Properties predicted by machine learning (not calculations)

We ran ML-r²SCAN on SnZr₂Zn₃ (P4/mmm) and found that its K_0 is 105 GPa.

We ran ML-r²SCAN on Ti₂In₂CoCu₂Ru (Amm2) and found that its K_0 is 145 GPa.

When V₃Mn₄Ga (Pmmm) is calculated with ML-r²SCAN, the K_0 is 94 GPa.

When Mg₂₁V₂O₂₄ (P2/m) is calculated with ML-r²SCAN, the K_0 is 167 GPa.

When KAu(OH)₄ (I222) is calculated with ML-r2SCAN+rVV10, the K_0 is 34.1 GPa.

We ran ML-r2SCAN+rVV10 on C₈H₁₁BO₄ (P1̄) and found that its K_0 is 14.5 GPa.

When La₂₃Ti (P6₃/mcm) is calculated with ML-r²SCAN, the K_0 is 23.8 GPa.

When Y₆TeSe₂S₃ (C2/m) is calculated with ML-r²SCAN, the K_0 is 84 GPa.